Surrogate-model predictions

Q: What does surrogate r²SCAN+rVV10 give for a film of Co<sub>2</sub>MnAl(110) on SrTl(110)?
A: The work of separation is 2.26 J/m2.

Q: What does surrogate r²SCAN+rVV10 give for a film of HfRu(100) on zirconium diselenide (0001) (remark: this method failed a lab check: work of separation)?
A: The work of separation is 2.26 J/m2.

Q: What does surrogate r²SCAN+rVV10 give for I-42d SiO2(001) on Fm-3m SrSe(100)?
A: The work of separation is 1.09 J/m2.

Task: estimate the surrogate r²SCAN+rVV10 result for a film of lanthanum monotelluride (100) on titanium diboride (10-11).
Answer: work of separation 1.62 J/m2

Q: What does surrogate r²SCAN+rVV10 give for a film of Nb<sub>2</sub>B<sub>3</sub>(111) on molybdenum(110)?
A: The work of separation is 4.44 J/m2.

Q: What does surrogate r²SCAN+rVV10 give for cerium(001) deposited on Pt-terminated delafossite-type PtCoO<sub>2</sub>(0001) (remark: this method has passed no lab check, and failed one on pairs that react)?
A: The work of separation is 5.7 J/m2.

Task: estimate the surrogate r²SCAN+rVV10 result for a film of magnesium germanide (110) on BaAu<sub>2</sub>P<sub>4</sub>(001).
Answer: work of separation 1.45 J/m2

Q: What does surrogate r²SCAN+rVV10 give for iron(110) deposited on orthorhombic perovskite-type lanthanum scandate (010) (remark: this method failed a lab check: a work of adhesion's change between two substrates)?
A: The work of separation is 1.68 J/m2.

Task: estimate the surrogate r²SCAN+rVV10 result for a film of bcc tungsten(110) on tantalum nitride (10-11) (P-6m2).
Answer: work of separation 4.74 J/m2

Q: What does surrogate r²SCAN+rVV10 give for a film of tin sesquisulfide (001) on silica(101) (I-42d)?
A: The work of separation is 1.46 J/m2.

Q: What does surrogate r²SCAN+rVV10 give for Im-3m V(100) on R-3c Ti2O3(11-20)?
A: The work of separation is 3.29 J/m2.

Q: What does surrogate r²SCAN+rVV10 give for a film of bismuth(0001) on diniobium carbide (100)?
A: The work of separation is 2.09 J/m2.

Q: What does surrogate r²SCAN+rVV10 give for a film of tantalum diarsenide (10-1) on molybdenum diphosphide (021)?
A: The work of separation is 1.42 J/m2.

Task: estimate the surrogate r²SCAN+rVV10 result for a film of sodium(110) on tetragonal molybdenum dioxide (001).
Answer: work of separation 1.27 J/m2

Q: What does surrogate r²SCAN+rVV10 give for R-3c LaCuO3(01-12) on Fd-3m NdPt2(100)?
A: The work of separation is 5.59 J/m2.

Q: What does surrogate r²SCAN+rVV10 give for a film of Sr<sub>2</sub>Sn(001) on Th<sub>2</sub>N<sub>2</sub>Te(102)?
A: The work of separation is 0.8 J/m2.